Estimated by a model fitted to DFT

Within estimated HSE06, a vacancy left by a missing Zr atom with a single I atom replacing O as its nearest neighbour in monoclinic ZrO2 is found to have a binding energy (positive if they attract) (Fermi level at the conduction band's bottom) of 2.43 eV. A Mn_i interstitial beside Ti in place of one Ga atom in β-Ga2O3 was studied in ML-estimated HSE06, where its binding energy (positive if they attract) (Ti_Ga(+1) + Mn_i(+2) → Ti_Ga–Mn_i(+3)) equals -0.86 eV. Within estimated HSE06, Pt on Si's site next to interstitial N in silicon is found to have a complex binding energy with E_F at the conduction band's bottom of 1.34 eV. Interstitial Be beside a Mn atom occupying an Al site in alpha-Al2O3 (space group R-3c) was studied in estimated HSE06 (remark: shallow levels aren't counted), where its (0/-1) level measured from the valence band maximum equals 6.75 eV. The C_Be-N_O pair in wurtzite BeO was studied in ML-HSE06, where its binding energy of the complex formed via C_Be(+2) + N_O(-1) → C_Be–N_O(+1) equals 4.14 eV. An extra, interstitial Cr atom paired with interstitial Ga in wurtzite GaN was studied in ML-estimated HSE06 (remark: shallow levels aren't counted), where its ε(+3/+2) − E_V equals 1.81 eV. Within estimated HSE06, Zr substituting for Si and P on the Si sublattice side by side in beta-Si3N4 is found to have a binding energy (positive if they attract) (P_Si(+1) + Zr_Si(0) → P_Si–Zr_Si(+1)) of 0.28 eV. The first-neighbour pair formed by La on the Hf sublattice and Ga on the Si sublattice in hafnon, HfSiO4 was studied in ML-estimated HSE06 (remark: shallow levels aren't counted), where its -1/-2 charge-state transition energy above the VBM equals 1.34 eV. Within ML-predicted HSE06, the Ge_C-Li_i pair in diamond (remark: shallow levels aren't counted) is found to have a transition level below conduction band (0/-1) of 1.05 eV. Within ML-predicted HSE06, W at a site normally held by Hf in the first coordination shell of a single Re atom replacing Hf in HfZrO4 (space group Pc) (an ordered alloy) (remark: shallow levels aren't counted) is found to have a transition level above valence band (+4/+3) of 2.37 eV. Within ML-r2SCAN, O-site P with an adjacent O vacancy carrying total charge +3 in Y2O3 (space group Ia-3) (bixbyite) is found to have a hopping barrier for long-range diffusion of 1.85 eV. Sb substituting for Al and the O_N substitutional defect side by side in wurtzite AlN (space group P63mc) was studied in surrogate HSE06 (remark: shallow levels aren't counted), where its transition level above valence band (-1/-3) equals 5.56 eV. Sr on Zn's site next to interstitial Mn in zincite (ZnO) was studied in ML-HSE06, where its defect-pair binding energy for Sr_Zn(0) + Mn_i(0) → Sr_Zn–Mn_i(0) equals 0.06 eV. Within ML-HSE06, the Lu_Ge-Y_Ge complex in quartz-type GeO2 is found to have a binding energy for Lu_Ge(-1) + Y_Ge(-1) → Lu_Ge–Y_Ge(-2) of -0.57 eV. A vacancy left by a missing N atom directly beside Cu at an interstitial site in cubic BN was studied in ML-estimated HSE06 (remark: shallow levels aren't counted), where its -1/-2 charge-state transition energy above the VBM equals 5.55 eV. An interstitial K atom as a nearest neighbour of the W_In substitutional defect in bixbyite In2O3 (space group Ia-3) was studied in surrogate HSE06 (remark: shallow levels aren't counted), where its ε(+3/+2) referenced to the valence band edge equals 2.49 eV. A N_O substitution paired with a zirconium interstitial in zircon, ZrSiO4 was studied in surrogate HSE06 (remark: shallow levels aren't counted), where its thermodynamic charge transition level (+1/0) from the valence band equals 5.59 eV. The Ca_Ga-Mn_i complex in InGaZnO4 (space group P2/m) (an ordered alloy) was studied in ML-predicted HSE06, where its binding energy (positive if they attract) (Ca_Ga(-1) + Mn_i(+3) → Ca_Ga–Mn_i(+2)) equals 1.51 eV. Cu on C's site next to a vacancy of Si in 3C-SiC (space group F-43m) was studied in ML-predicted HSE06, where its binding energy (positive if they attract) (Cu_C(+1) + v_Si(0) → Cu_C–v_Si(+1)) equals 4.21 eV. The Nb_Hf-O_i pair in polar orthorhombic HfO2 was studied in estimated HSE06, where its binding energy (positive if they attract) (Nb_Hf(-1) + O_i(-2) → Nb_Hf–O_i(-3)) equals 0.09 eV. Within estimated HSE06, the 1NN complex of Te on the O sublattice with a single Mg atom replacing Sn in rutile SnO2 (space group P42/mnm) is found to have a stabilization energy of the pair in Mg_Sn(0) + Te_O(+4) → Mg_Sn–Te_O(+4) of 4.79 eV. The Ge-on-Si substitution paired with Cd at a site normally held by Si at nearest-neighbour distance in α-quartz SiO2 was studied in surrogate HSE06, where its binding energy (positive if they attract) (Fermi level at the conduction band's bottom) equals -0.57 eV. Within estimated HSE06, a complex of silver at a silicon site and the silicon vacancy in sinoite (Si2N2O) is found to have an energy lowering upon pairing, Ag_Si(-2) + v_Si(0) → Ag_Si–v_Si(-2) of 2.08 eV. The 1NN complex of substitutional Cu on the La site with the Ti-on-La substitution in A-type La2O3 was studied in estimated HSE06 (remark: shallow levels aren't counted), where its thermodynamic +1/0 level above the valence band equals 1.47 eV.